Estimated by a model fitted to DFT

| compound | theory | remark | interface separation energy [J/m²] |
|---|---|---|---|
| Y₂C (0001) deposited on InSe (0001) (P6̄m2) | ML-r2SCAN+rVV10 | this method failed a lab check: work of separation | 1.93 |